Estimates, from a fitted model

# ML-estimated IP [eV]; ML-estimated bandgap [electronvolts]; ML-estimated heat of formation [eV atom⁻¹]
InAg3Se3 is 5.6 0.97 -0.32
Si3H18C5Br11N5 is 6.7 3.79 -0.49
SSbP is 5.4 1.54 -0.19
Sm3BaBr11 is 7.4 4.39 -2.3
Br2O is 6.8 2.07 -0.01
CH5N2InBr3 is 6.5 3.02 -0.49
P2_1/c SiIF3 is 8.2 6.10 -2.6
As2Te0.66Se2.34 is 5.3 1.12 -0.12